Predictions of a model fitted to DFT for possibly hypothetical materials

With ML-RPBE, we obtain for the O$_7$Sb$_3$(110) surface [I4/mmm] an energy of carbon adsorption with the revised Perdew–Burke–Ernzerhof (RPBE) functional of 3.87 eV.